* Ga₃BSe₆ (P31m): ML-r²SCAN+rVV10 Poisson ratio (ν) 0.257